| compound | symmetry | system | functional | remark | result |
|---|---|---|---|---|---|
| ZrTiS4 | C2/m | - | ML-r2SCAN+rVV10 | - | modulus of rigidity (G) 27.4 GPa |
| Zr2CoP | P2_1/m, No. 11 | interchange of one Co atom and one P atom, charge: 0 | ML-r2SCAN meta-GGA | - | formation energy of a close antisite pair 1.90 eV |
| GaP(100)/CaHBr(001) heterostructure | - | - | ML-r2SCAN+rVV10 with HSE06 band edges | - | barrier height for holes going from the film to the substrate 2.35 eV |
| amorphous 62.3SiO2–22.7Y2O3–7.1B2O3–7.8CaO (mol%) | - | - | ML-r2SCAN meta-GGA | a learned potential made the glass | zero-frequency dielectric constant 9.1 |
| Zn5TeSe4 | I-4m2 | - | ML-r2SCAN+rVV10 | - | average lattice thermal conductivity κ_L at room temperature without isotope scattering (Boltzmann transport equation, r2SCAN) 11.9 W/(m·K) |
| Sr2VSi2O8 | P-1, No. 2 | - | ML-r2SCAN+U and HSE06 | - | ε(0) 9.9 |
| Co2HfGa | Fm-3m, No. 225 | - | ML-r2SCAN meta-GGA | without LO-TO splitting | top zone-centre optical mode 241 cm^-1 |
| monoclinic ZrO2(111)/AgAlO2(10-10) heterostructure, lattice match 2 | - | - | ML-r2SCAN+rVV10 with HSE06 band edges | - | barrier height for holes going from the film to the substrate -1.11 eV |
| Ti6ZnGa | P-6m2 | (10-11) surface | ML-r2SCAN meta-GGA | - | E_vac − E_F 3.81 eV |
| In0.1875Al0.1875Ga0.625N/Ga0.4375Al0.5625N heterojunction, strained to Al0.3125Ga0.6875N (0001) | - | - | ML-HSE06 + spin-orbit coupling | this method failed a lab check | barrier height for electrons going from the first layer to the second layer 1.01 eV |
| Cs2Zn3SnP4 | C222 | - | ML-r2SCAN+rVV10 | - | m_h* 0.61 m₀ |
| RaRhOsPt6 | P312 | - | ML-HSE06 hybrid DFT | - | estimated band gap 0.00 eV |
| 1L BiOBr on a Ni(111) electrode | - | - | ML-r2SCAN+rVV10 | - | unrelaxed separation energy per unit area 0.53 J m⁻² |
| AlN/Mg0.875Hg0.125Se heterojunction, strained to In0.875Al0.125As (110) | - | - | ML-HSE06 + spin-orbit coupling | this method failed a lab check | barrier height for electrons going from the first layer to the second layer -0.57 eV |
| KCeAgSe3 | P2_1/m, No. 11 | - | ML-r2SCAN and r2SCAN+rVV10 | - | electronic part of the relative permittivity (ε_el) 7.12 |
| CrZn3P4 | P-1, No. 2 | - | ML-r2SCAN+rVV10 | - | estimated band gap 0.00 eV |
| Sc7HfO4N4 | R-3m, No. 166 | (0001) surface | ML-r2SCAN meta-GGA | - | E_surf 1.49 J m⁻² |
| Sr6Mg2Cu5Ge6N15 | P222_1, No. 17 | temp. 300 K | ML-r2SCAN meta-GGA | - | lattice thermal conductivity without isotope scattering 2.36 W/(m·K) |
| Mo(ClO3)4 | P4_2/n, No. 86 | - | ML-HSE06 hybrid DFT | - | estimated band gap 2.47 eV |
| bilayer VIrSe4 | - | - | ML-r2SCAN+rVV10 | this method failed a lab check | ideal work of separation 0.375 J m⁻² |
| Rh2Pd6P3 | I41md | - | ML-r2SCAN meta-GGA | - | modulus of rigidity (G) 51 GPa |
| SrGa4(112) with a CaS(100) overlayer | - | - | ML-r2SCAN+rVV10 | this method failed a lab check | work of separation W_sep 0.67 J m⁻² |
| BaMn(CO3)F2 | P6_3/m, No. 176 | - | ML-r2SCAN+U+rVV10 | - | m_h* 24.2 m₀ |
| LiTaN2 | Pna2_1, No. 33 | - | ML-r2SCAN+rVV10 | - | modulus of rigidity (G) 44.3 GPa |